Estimated by a model fitted to DFT

{"compound": "WB2(0001)/LuPd(110)", "method": "ML-r²SCAN+rVV10", "ideal work of separation [J m⁻²]": 3.62}